A fitted model's guesses for known or invented materials:

At the ML-DFT-r2SCAN level, CaZr$_2$Pd$_9$ (space group P4/mmm) shows a predicted energy band gap of 0.00 eV.
At the ML-optB86b-vdW level, CaSm$_2$MgBi$_4$ (space group R-3m) (remark: 4f levels left out) shows a predicted energy band gap of 0.00 eV.
According to ML-DFT-r2SCAN, Zn$_5$Al$_4$ (space group I4/mmm) has a predicted energy band gap of 0.00 eV.
At the ML-r²SCAN+rVV10 level, ordered Ba$_{0.5}$Sr$_{0.5}$NiSi (space group Cm) shows a predicted energy band gap of 0.00 eV.
At the ML-r²SCAN+rVV10 level, Ba$_3$Zn$_3$Ge$_2$SO (space group R3m) shows a predicted energy band gap of 0.00 eV.
At the ML-r²SCAN+rVV10 level, Sb$_2$OBr$_4$ (space group P1) shows a predicted energy band gap of 2.79 eV.
According to ML-r²SCAN+U, Li$_2$MnP$_2$O$_7$ (space group P2$_1$/c) has a predicted energy band gap of 4.69 eV.
According to ML-DFT-r2SCAN, HfMg$_3$TaBiPd$_7$ (space group I-4m2) has a predicted energy band gap of 0.00 eV.
At the ML-r²SCAN+rVV10 level, Ge10Pt3Pb3F42 (space group P-1) shows a predicted energy band gap of 2.30 eV.
At the ML-r²SCAN+rVV10 level, Fr3TeO4Cl (space group P-43m) shows a predicted energy band gap of 3.64 eV.
According to ML-r²SCAN+rVV10, Ti3SiC2 (space group R3m) has a predicted energy band gap of 0.00 eV.
At the ML-DFT-PBEsol level, CdC4N2H14Br4 (space group P21/c) shows a predicted energy band gap of 2.74 eV.
At the ML-DFT-r2SCAN level, Sc7Zn2Co7Si2Te4 (space group I4/mmm) shows a predicted energy band gap of 0.00 eV.
According to ML-r²SCAN+rVV10, BaCaGeSe$_4$ (space group Cc) has a predicted energy band gap of 2.12 eV.
According to ML-DFT-r2SCAN, WMo2N3 (space group P-62m) has a predicted energy band gap of 0.00 eV.
At the ML-DFT-r2SCAN level, MgZr3Ta2C4 (space group I4mm) shows a predicted energy band gap of 0.00 eV.
At the ML-DFT-r2SCAN level, Ca6NiPdC8 (space group C2/m) shows a predicted energy band gap of 0.00 eV.
At the ML-r²SCAN+rVV10 level, Au$_2$ScInO$_4$ (space group R-3m) shows a predicted energy band gap of 0.85 eV.
At the ML-DFT-r2SCAN level, Ta$_3$Ti$_7$ZnO$_{21}$ (space group P-42m) shows a predicted energy band gap of 0.00 eV.
At the ML-r²SCANh level, Mg$_{15}$BeSn$_{16}$P$_{32}$ (space group P-4) shows a predicted energy band gap of 2.23 eV.
According to ML-r²SCAN+rVV10, CsY$_2$AgSe$_4$ (space group Cmcm) has a predicted energy band gap of 1.48 eV.
According to ML-DFT-r2SCAN, Tb$_4$YN$_3$ (space group R-3m) (remark: 4f levels left out) has a predicted energy band gap of 0.00 eV.
At the ML-r²SCAN+U level, Mo$_2$W$_2$Se$_3$S$_3$O$_{24}$ (space group P-1) shows a predicted energy band gap of 2.24 eV.
According to ML-DFT-r2SCAN, Au$_6$In$_2$Si (space group R-3m) has a predicted energy band gap of 0.00 eV.